Approximate values from a learned model for materials that may not exist (not first-principles results):

[ML-r2SCAN] MgB2Ir2Ru (P2/m, #10): B0 = 245 GPa